Neural-network predictions for possibly hypothetical materials (not first-principles results).

Tl2Mg3Te4 in Ibam
functional: ML-r2SCAN+rVV10
E_f: -0.77 eV/atom

C16 Cu1 Li31 N32 in I4̄2m
functional: ML-r2SCAN meta-GGA
E_f: -0.66 eV/atom

Fr3Mo2RhS2F11 in Cmmm
functional: ML-r2SCAN meta-GGA
E_f: -2.46 eV/atom

columbite CdTa₂O₆
functional: ML-r2SCAN meta-GGA
E_f: -2.75 eV/atom